Ba3SrNi2 [P4/mmm]; ML-r2SCAN+rVV10; G-modulus 9 GPa
Pm-3m PaIr3(100) on F-43m GaAs(100); ML-r2SCAN+rVV10 with HSE06 band edges (remark: this method failed a lab check); φBn 1.0 eV
NiCoZrYSb2 [R3m]; ML-r²SCAN; electron effective mass 1.6 m_e
ZnB4S7 [C2], S on Zn's site; ML-HSE06 (remark: further charges may be stable); charge-state transition level (+1/0) referenced to the VBM 0.7 eV
Ca7PbPt24O48 [Cmmm], neutral Ca vacancy, Ca-rich; ML-r²SCAN; formation energy 6.7 eV
Pnma SrZrO3(010) on P4/nmm CaHI(001); ML-r2SCAN+rVV10 (remark: this method failed a lab check); work of interfacial separation 0.4 J m⁻²
Y3ErMg [C2/m]; ML-r²SCAN; B0 41 GPa
Be44Si3 [P1]; ML-r²SCAN; estimated energy band gap 0.0 eV
Sn2Cu3TeH2SeO14 [P-1]; ML-r2SCAN+U; B0 85 GPa
B2S3 [Cm], neutral vacancy on the boron sublattice, boron-rich environment; ML-r²SCAN; formation energy 2.5 eV
crystalline Ni3Al on amorphous Al2O3; ML-r²SCAN (remark: a learned potential made the glass; this method failed a lab check); effective gate work function φm,eff 4.6 eV
Sr2Ca2Si2Ag2OsAu [Cm]; ML-r²SCAN; B0 52 GPa